Machine-learning estimates, not calculations

Compound  Case  Functional  Remark  (2-/-) level relative to the valence band maximum [eV]
4H-SiC  V_Si-Ge_C  estimated hybrid DFT (HSE06)  shallow levels aren't counted  2.34